Approximate values from a learned model for possibly hypothetical materials:

Q: What does ML-r²SCAN+rVV10 with HSE06 band edges give for I41md NbAs(001) on Ama2 Sr2SnS4(100) (remark: this method failed a lab check)?
A: The electron barrier is 0.85 eV.

Task: estimate the ML-r²SCAN+rVV10 with HSE06 band edges result for a film of P4/mmm CuAu(001) on P63mc CdSe(0001)A (remark: this method failed a lab check).
Answer: electron barrier 0.09 eV

Q: What does ML-r²SCAN+rVV10 with HSE06 band edges give for P-6m2 MoP(0001) on Cmcm Ta3N5(110) (remark: this method failed a lab check)?
A: The electron barrier is 0.32 eV.

Task: estimate the ML-r²SCAN+rVV10 with HSE06 band edges result for a film of I41/amd Sn(110) on P213 RuGe(100) (remark: this method failed a lab check).
Answer: electron barrier 0.33 eV

Q: What does ML-r²SCAN+rVV10 with HSE06 band edges give for a film of R-3m LiPb(10-11) on F-43m CdS(110) (remark: this method failed a lab check)?
A: The electron barrier is 0.01 eV.

Task: estimate the ML-r²SCAN+rVV10 with HSE06 band edges result for a film of P63/mmc Ru(0001) on Fm-3m CsH(111) (remark: this method failed a lab check).
Answer: electron barrier 1.82 eV

Task: estimate the ML-r²SCAN+rVV10 with HSE06 band edges result for a film of Fm-3m TiC(100) on R-3c AlF3(0001) (remark: this method failed a lab check).
Answer: electron barrier 3.30 eV

Task: estimate the ML-r²SCAN+rVV10 with HSE06 band edges result for a film of R32 Ni3Se2(10-11) on I-42d ZnSnP2(110) (remark: this method failed a lab check).
Answer: electron barrier 0.91 eV

Task: estimate the ML-r²SCAN+rVV10 with HSE06 band edges result for a film of P63/mmc Pt2B(0001) on Pbca ZnAs(001), fit 2 (remark: this method failed a lab check).
Answer: electron barrier 0.84 eV

Q: What does ML-r²SCAN+rVV10 with HSE06 band edges give for Fm-3m NbN(100) on Pmn21 Ag3PS4(010) (remark: this method failed a lab check)?
A: The electron barrier is 0.77 eV.

Q: What does ML-r²SCAN+rVV10 with HSE06 band edges give for a film of Pm-3m Cu3Au(100) on Fm-3m K2O(110) (remark: this method failed a lab check)?
A: The electron barrier is 1.13 eV.

Q: What does ML-r²SCAN+rVV10 with HSE06 band edges give for a film of Cmcm CaTi2O4(001) on R-3 MnTiO3(0001) (remark: this method failed a lab check)?
A: The electron barrier is 0.56 eV.

Task: estimate the ML-r²SCAN+rVV10 with HSE06 band edges result for C2/m CuAl(001) on C2/m SrBi2O4(100) (remark: this method failed a lab check).
Answer: electron barrier 0.64 eV

Task: estimate the ML-r²SCAN+rVV10 with HSE06 band edges result for a film of I4/mmm La2BiO2(101) on R-3m B6As(10-11) (remark: this method failed a lab check).
Answer: electron barrier 1.39 eV

Task: estimate the ML-r²SCAN+rVV10 with HSE06 band edges result for Pm-3m SrHg(100) on Ibam SiS2(010) (remark: this method failed a lab check).
Answer: electron barrier 0.92 eV

Task: estimate the ML-r²SCAN+rVV10 with HSE06 band edges result for Fm-3m VH2(111) on Fm-3m CdF2(111) (remark: this method failed a lab check).
Answer: electron barrier 0.35 eV

Task: estimate the ML-r²SCAN+rVV10 with HSE06 band edges result for a film of Pnma PtSi(100) on P4/nmm Bi2OSe2(001) (remark: this method failed a lab check).
Answer: electron barrier -0.37 eV

Task: estimate the ML-r²SCAN+rVV10 with HSE06 band edges result for a film of Fm-3m Ag(110) on Fm-3m HgF2(111) (remark: this method failed a lab check).
Answer: electron barrier -0.13 eV

Task: estimate the ML-r²SCAN+rVV10 with HSE06 band edges result for a film of Pbam Ru5Si3(010) on Fm-3m LiCl(100), fit 2 (remark: this method failed a lab check).
Answer: electron barrier 3.74 eV

Q: What does ML-r²SCAN+rVV10 with HSE06 band edges give for a film of Fm-3m InTe(100) on Fm-3m KCl(100), fit 2 (remark: this method failed a lab check)?
A: The electron barrier is 3.31 eV.

Q: What does ML-r²SCAN+rVV10 with HSE06 band edges give for a film of I4/mmm In(101) on P21/c As2Se3(010) (remark: this method failed a lab check)?
A: The electron barrier is 0.76 eV.

Q: What does ML-r²SCAN+rVV10 with HSE06 band edges give for a film of P4/nmm ZrSiSe(001) on F-43m AlSb(110) (remark: this method failed a lab check)?
A: The electron barrier is 1.09 eV.

Task: estimate the ML-r²SCAN+rVV10 with HSE06 band edges result for a film of I4/mcm Zr2Ni(110) on P63cm GdInO3(10-10) (remark: this method failed a lab check; 4f levels left out).
Answer: electron barrier 0.08 eV

Q: What does ML-r²SCAN+rVV10 with HSE06 band edges give for a film of P4/mmm CuAu(001) on I-42m NiSi3P4(100) (remark: this method failed a lab check)?
A: The electron barrier is 0.61 eV.

Q: What does ML-r²SCAN+rVV10 with HSE06 band edges give for a film of Pm-3m FeNi3(110) on I-42m Cu2HgSiTe4(001) (remark: this method failed a lab check)?
A: The electron barrier is 0.37 eV.

Task: estimate the ML-r²SCAN+rVV10 with HSE06 band edges result for a film of Pmmn Ag3Sn(100) on P4/nmm SrTiN2(001) (remark: this method failed a lab check).
Answer: electron barrier 0.84 eV

Task: estimate the ML-r²SCAN+rVV10 with HSE06 band edges result for a film of Pm-3m Ba3SnO(110) on Amm2 BaTiO3(010) (remark: this method failed a lab check).
Answer: electron barrier 0.18 eV

Q: What does ML-r²SCAN+rVV10 with HSE06 band edges give for a film of P6/mmm YbSi2(11-21) on Pm-3m SrZrO3(100) (remark: this method failed a lab check)?
A: The electron barrier is 1.30 eV.

Q: What does ML-r²SCAN+rVV10 with HSE06 band edges give for a film of I41/amd YSi2(101) on P212121 SrSiO3(001) (remark: this method failed a lab check)?
A: The electron barrier is 1.48 eV.

Task: estimate the ML-r²SCAN+rVV10 with HSE06 band edges result for a film of Fm-3m Cu(111) on Fdd2 Ba3P4(010) (remark: this method failed a lab check).
Answer: electron barrier 0.41 eV

Q: What does ML-r²SCAN+rVV10 with HSE06 band edges give for a film of Pm-3m MgPd(110) on F-43m AlAs(110) (remark: this method failed a lab check)?
A: The electron barrier is 0.82 eV.

Task: estimate the ML-r²SCAN+rVV10 with HSE06 band edges result for Fm-3m InTe(111) on Cmc21 SrBi2Ta2O9(110) (remark: this method failed a lab check).
Answer: electron barrier 0.39 eV